Estimates for ideal, clean interfaces

ML-r2SCAN+rVV10 gives CuSe2(010) on top of Cu2HgGeS4(110) (remark: this method failed a lab check: work of separation) a separation work of 0.61 J/m2.
ML-r2SCAN+rVV10 gives Ge(100) on top of YSF(10-10) a separation work of 0.66 J/m2.
ML-r2SCAN+rVV10 predicts that PdSe2(001) on top of Pb2OClF(010) has a separation work of 0.32 J/m2.
ML-r2SCAN+rVV10 predicts that Nb2C(100) on top of YNi2(110) has a separation work of 3.7 J/m2.
ML-r2SCAN+rVV10 predicts that DyH2(110) on top of RbSmSe2(10-14) (remark: this method failed a lab check: work of separation) has a separation work of 0.88 J/m2.
ML-r2SCAN+rVV10 gives SmRh(110) on top of ZrPtGe(100) a separation work of 3.16 J/m2.
ML-r2SCAN+rVV10 gives Ca(001) on top of NaCl(110) (remark: this method failed a lab check: a work of adhesion's change between two substrates) an ideal work of separation (W_sep) of 0.51 J/m2.
ML-r2SCAN+rVV10 gives NaInSe2(01-12) on top of RbNdO2(10-14) a separation work of 0.54 J/m2.
ML-r2SCAN+rVV10 predicts that MgCu2(110) on top of Pt(111) has a separation work of 3.9 J/m2.
ML-r2SCAN+rVV10 gives Sr3Ti2O7(001) on top of AgCuS(010) a separation work of 0.37 J/m2.
ML-r2SCAN+rVV10 predicts that GaP(100) on top of orthorhombic BaTiO3(010) has a separation work of 0.96 J/m2.
ML-r2SCAN+rVV10 predicts that NiTe2(0001) on top of TmAu(111) has a separation work of 1.96 J/m2.
ML-r2SCAN+rVV10 gives BaSnO3(110) on top of Xe(100) a separation work of 0.17 J/m2.
ML-r2SCAN+rVV10 predicts that Nb2B3(010) on top of CuAu(001) has a separation work of 4.02 J/m2.
ML-r2SCAN+rVV10 gives ZrMo2(100) on top of Cu3VSe4(100) (remark: this method failed a lab check: work of separation) a separation work of 2.88 J/m2.
ML-r2SCAN+rVV10 predicts that Ca(001) on top of MoB(110) (remark: this method has passed no lab check, and failed one on pairs that react) has an ideal work of separation (W_sep) of 2.3 J/m2.
ML-r2SCAN+rVV10 predicts that P63/mmc Cr2AlC(0001) on Pm-3m YbPd(111) has a separation work of 3.45 J/m2.
ML-r2SCAN+rVV10 predicts that As(0001) on top of NiTiO3(0001) (remark: this method failed a lab check: work of separation) has a separation work of 0.68 J/m2.
ML-r2SCAN+rVV10 predicts that Sc(0001) on top of WO2(111) (remark: this method has passed no lab check, and failed one on pairs that react) has an ideal work of separation (W_sep) of 3.31 J/m2.
ML-r2SCAN+rVV10 predicts that TiSi2(001) (Fddd) on top of CaAg(010) has a separation work of 1.56 J/m2.
ML-r2SCAN+rVV10 gives Pd(111) on top of CaAg(001) a separation work of 3.07 J/m2.
ML-r2SCAN+rVV10 gives P42/ncm AuBr(001) on I-42d MgSiAs2(101) a separation work of 0.29 J/m2.
ML-r2SCAN+rVV10 gives Pm-3m NdCd(110) on Pm-3m LuMg(110) a separation work of 2.22 J/m2.
ML-r2SCAN+rVV10 predicts that MoGe2(001) on top of NiSi(011) has a separation work of 2.98 J/m2.